# ML estimates for possibly hypothetical materials (not first-principles results)

zirconium monosulfide (001)/TiGa3(001) interface / ML-r2SCAN+rVV10 (remark: this method failed a lab check) / interfacial work of separation 1.43 J/m^2
Ba2ZnO3(001)/ruthenium(0001) interface / ML-r2SCAN+rVV10 (remark: this method failed a lab check) / interfacial work of separation 1.59 J/m^2
niobium diboride (10-11)/tetragonal hafnium oxide (101) interface / ML-r2SCAN+rVV10 (remark: this method failed a lab check) / interfacial work of separation 1.40 J/m^2
monoclinic gallium oxide (100)/bismuth tantalate (010) interface / ML-r2SCAN+rVV10 (remark: this method failed a lab check) / interfacial work of separation 0.50 J/m^2